Estimates, from a fitted model

Columns: ML-estimated lattice constant c [nm]; ML-estimated bulk modulus K [GPa]; ML-estimated thermal conductivity [W/mK]
CeZnBi<sub>2</sub> [I4/mmm, No. 139], 1.16, 56, 8.3
Mg<sub>10</sub>Ge<sub>3</sub>O<sub>16</sub> [R-3m, No. 166], 1.41, 139, 7.7
CaCo<sub>1.29</sub>Ni<sub>0.29</sub>Pd<sub>0.29</sub>As<sub>2</sub> [I4/mmm, No. 139], 1.11, 74, 12.9
Ca<sub>0.99</sub>Mg<sub>0.01</sub>Co<sub>0.369</sub>Ni<sub>1.571</sub>As<sub>2</sub> [I4/mmm, No. 139], 1.10, 75, 17.6
Li2PrGaS4 [I-42m], 0.87, 57, 1.90
Cs<sub>3</sub>PbF<sub>7</sub> [P4/mbm, No. 127], 0.76, 21.4, 0.70
Ni<sub>2</sub>AuC [P4/mmm, No. 123], 0.63, 192, 21.3
PrNiRu4Ge2 [R-3m], 1.08, 167, 8.6
Ti3.8V0.2FeSb2 [I4/mcm], 0.53, 115, 2.62
Li<sub>5</sub>Mg<sub>2</sub> [R-3m, No. 166], 1.70, 17.9, 60
Sr0.56Ca0.44TiO3 [I4/mcm], 0.88, 170, 3.44
Nb<sub>2</sub>SiC [P6<sub>3</sub>/mmc, No. 194], 1.26, 214, 31.9
CeBiTe [P4/nmm, No. 129], 1.00, 60, 5.8
Sr<sub>3</sub>Cu<sub>8</sub>Ce<sub>4</sub> [P6<sub>3</sub>mc, No. 186], 0.99, 37.5, 16.6
SrBiS2Br [I4/mmm], 1.72, 36.8, 0.69
ZrSi<sub>2</sub>Ag<sub>2</sub> [I4/mmm, No. 139], 1.05, 121, 22.8
Fe<sub>4</sub>Sb<sub>2</sub>O [I4/mmm, No. 139], 1.09, 89, 3.54
EuSi<sub>2</sub>Ni<sub>2</sub> [I4/mmm, No. 139], 1.00, 106, 19.8
LaFe<sub>4</sub>Ga [P6/mmm, No. 191], 0.440, 94, 8.4
HoTlTe<sub>2</sub> [R-3m, No. 166], 2.39, 33.3, 0.98
Nd3InFeS7 [P63], 0.62, 62, 1.10
Hg2In2Se5 [R3m], 2.82, 40.9, 0.78
Si<sub>3</sub>Tl<sub>2</sub>TaBi<sub>9</sub> [P-3c1, No. 165], 0.98, 41.9, 3.60
NdSbSe2O [P4/nmm], 1.27, 62, 1.52